amorphous Ga₇As₄₀Te₄₁Se₁₂ (at.%) | an ML model of a learned potential | mass density 5.1 g/cm3
amorphous Si13Ge87 | an ML model of a learned potential | mass density 4.7 g/cm3